Output of a DFT surrogate for known or invented materials

Formula; Space group; Theory; Estimated band gap E_g [eV]
Mg2Al3SO5; R3; ML-r²SCAN; 0.3